Estimates, from a fitted model

# ML-estimated atomic volume [Å^3]
FeH6Au2C4N6 13.3
RbLi2C6I4N2O4 (Pnma) 23
CsF2I 26
ZnBiClO2 17.7
monoclinic Ag2Bi4Sr (C2/c, No. 15) 29
CoGeNa3O7V 12.5
Cu2HfS4Tl 22
C5IS11Sm 25
BiCsTe3Zn 37
GdPd2Sn2 21
CuIrSe4Zn 20
Ga16Hf6Rh7 15.8
CaGaO6ScSi 11.5
AsO5RbSi 14.2
FH5O2 8.3
HoSnAu2 21
AgAs3Se6Tl2 26
FH4KNO3P 11.1
LiAl2.8H8C1.2ClO2 12.3
Cs2H12MgO14Se2 12.5
In2NNiTi3 15.0
TaAg2Hg2IO5 17.5
monoclinic Cl2Ge3Tb3 (C2/m, No. 12) 23
Sc0.9Mg0.1 25
Br4H12N2O2Pb12Ru 19.2
Tl4Ge5Sb8O24 17.2
ClHg3ISe2 30
tetragonal Ga5H9 (P41, No. 76) 13.8
BBr2C4F4N2Se4 19.6
Cs2H4Pd 24
cubic CdHoMg4 (F-43m, No. 216) 24
K3S3Si 28